Estimates for ideal, clean interfaces

## Pbcn Mo2C(010) on Pnma Fe3C(010)
estimated r²SCAN+rVV10 results
W_sep: 5.26 J/m2

## Pm-3m LuPd(100) on I4/m Ta4N5(100)
estimated r²SCAN+rVV10 results
W_sep: 3.46 J/m2

## film of TiGe2(111) (Fddd) on TiAl3(101) (I4/mmm)
estimated r²SCAN+rVV10 results
W_sep: 2.8 J/m2

## Cu(001) on N-terminated Ta2N(0001)
estimated r²SCAN+rVV10 results
remark: this method has passed no lab check, and failed one on pairs that react
W_sep: 2.13 J/m2